Task: estimate the ML-r2SCAN meta-GGA result for Ti in hcp Co at 550 K.
Answer: GB segregation free energy -0.32 eV